Surrogate-model predictions

- ZrMo<sub>2</sub>(100) deposited on TiO<sub>2</sub>(112) (I4<sub>1</sub>/amd): ML-estimated r²SCAN+rVV10 (remark: this method failed a lab check: work of separation) work of separation 2.72 J/m²
- SiGe(110) deposited on FeSe<sub>2</sub>(101): ML-estimated r²SCAN+rVV10 work of separation 1.5 J/m²
- bcc W(100) deposited on YP(100): ML-estimated r²SCAN+rVV10 work of separation 2.77 J/m²
- Ca(001) on top of Mo<sub>2</sub>N(100): ML-estimated r²SCAN+rVV10 (remark: this method has passed no lab check, and failed one on pairs that react) work of separation 1.86 J/m²